Estimated by a model fitted to DFT

* tetragonal PbTiO3(100)/rhombohedral LaCuO2(01-12): ML-r²SCAN+rVV10 ideal work of separation 1.65 J/m²
* cubic Cs2TeBr6(100)/rock-salt LiF(100): ML-r²SCAN+rVV10 ideal work of separation 0.13 J/m²
* cubic HoTl(110)/M-LiTa3O8(110): ML-r²SCAN+rVV10 (remark: this method failed a lab check: work of separation) ideal work of separation 1.9 J/m²
* antifluorite K2Te(110)/cubic La2O3(110): ML-r²SCAN+rVV10 ideal work of separation 0.66 J/m²